Machine-learning estimates, not calculations

When F-43m NiMnSb(110) on Pm-3m BaSnO3(110) is calculated with estimated r2SCAN+rVV10 (remark: this method failed a lab check: work of separation), the W$_{sep}$ is 2.28 J/m². We ran estimated r2SCAN+rVV10 on a cubic TiCoSb(110)/matlockite-type CaHBr(001) stack and found that its W$_{sep}$ is 0.24 J/m².